Crystal & Space group & Functional & Poisson coefficient \\
\hline
Hf4H10NbN2O10 & C2/c & ML-r2SCAN+rVV10 & 0.294 \\
Bi3AlMg4Y3Sb & Pm-3m & ML-r2SCAN meta-GGA & 0.299 \\